The following values are all machine-learning estimates of the named functional's results, rather than calculations or measurements. Some random noise has been added.

Based on ML-predicted r2SCAN+rVV10, the relaxed work of separation for a layer of Al(001) on a substrate of rock salt-type MgO(001) with O at a dose of 1.1e15 cm^-2 sandwiched between them (remark: this method failed a lab check: a work of adhesion's change between two substrates) is estimated at 0.9 J/m².
The ML-predicted HSE06 prediction for the total binding energy of a dopant-vacancy complex of composition In2GaV in Si (remark: all defects neutral) is 4.86 eV.
The ML-predicted r2SCAN+rVV10 functional places the separation energy per unit area (after relaxation, impurity kept on the side that minimizes the energy) for the Ag(001)/In2O3(0001) (corundum structure) interface with 2.5e14 atoms/cm² of B (remark: this method failed a lab check: a work of adhesion's change between two substrates) at about 1.42 J/m2.
Evaluating the sequential binding energy (energy with which the preformed neutral cluster holds one further neutral interstitial) for one Ni atom in an interstitial position trapped by a vacancy with four Zn on neighbouring lattice sites in silicon with ML-predicted HSE06 gives 1.3 eV.
The interface segregation energy for Zn on a host lattice site at the Si(001) face beneath a layer of Gd (hcp) (remark: an idealized interface), according to ML-predicted r2SCAN, is -2.1 eV.
As for an interface holding Cr at 0.50 monolayer coverage between Sn(100) and tungsten carbide-type TaN(10-10) (remark: not checked against measurements), the relaxed interfacial work of separation with ML-predicted r2SCAN comes out at 1.5 J/m2.
Question: For CoAl(110) bonded to LiAlO2(100) (γ-LiAlO2 structure) with Mn at an areal density of 3.1 nm^-2 in between (remark: not checked against measurements), what is the relaxed work of separation in ML-predicted r2SCAN? Answer: 0.50 J/m².
For an overlayer of Cu(111) on TiSi-ended Ti5Si3(10-11) (Mn5Si3 structure) with 5.7e14 Zr atoms per square centimetre at the buried interface (remark: not checked against measurements), the work of separation (relaxed separated slabs minus the joined interface, per unit area, with the impurity on its preferred side) expected from ML-predicted r2SCAN is 3.0 J/m2.
The ML-predicted HSE06 result for the neutral-pair binding energy of an interstitial Fe atom with interstitial B as its nearest neighbour in zinc-blende GaSb is 2.8 eV.
Within the ML-predicted HSE06 approximation, the pair binding energy (energy of the isolated neutral defects minus that of the neutral pair) for Nb on a host lattice site next to one F atom in an interstitial position in germanium takes the value 2.3 eV.
This section concerns an interstitial Pt atom at the plane of contact between Cu (fcc) and Si(110) (remark: an idealized interface), whose solute segregation energy (energy with the dopant at its preferred interface site less that with it in the semiconductor) in ML-predicted r2SCAN is about -1.49 eV.
Property: relaxed work of separation; system: In(101) on ZrO2(001) (tetragonal zirconia structure) with 1.1e15 atoms/cm² of Cl where the two meet (remark: not checked against measurements); ML-predicted r2SCAN value: 0.58 J/m2.
If ML-predicted HSE06 is used for the 1NN complex of Nb at an interstitial site with the Ti-on-Zr substitution in zircon, ZrSiO4, the resulting binding energy (energy released when two neutral defects form a neutral pair) is 2.5 eV.
ML-predicted HSE06 puts the pair stabilization energy (energy saved by combining two neutral defects into a neutral complex) for an adsorbed Mo atom with one Hf atom adsorbed on the sheet as its nearest neighbour in monolayer WS2 at about 1.12 eV.
For the bulk-to-interface transfer energy (dopant energy at the best interface site minus that in the semiconductor) for the amorphous La2O3/Ge(001) interface with one Pd atom in an interstitial position (remark: an idealized interface; a learned potential made the glass), the ML-predicted r2SCAN value is -0.94 eV.
For reference, the ML-predicted r2SCAN relaxed work of separation (impurity left on the energetically preferred surface) for In(101) on SiO2(101) (α-cristobalite structure) with N at a dose of 2.4e14 cm^-2 trapped beneath the film (remark: not checked against measurements) is 0.1 J/m2.
